A fitted model's guesses for materials that may not exist (not calculations):

ML-r2SCAN run on MnSn2 (Fddd, no. 70) finished: optical reflectivity R at 550 nm = 64.6 %
ML-r2SCAN run on ScZn (P63/mmc, no. 194) finished: optical reflectivity R at 550 nm = 48.7 %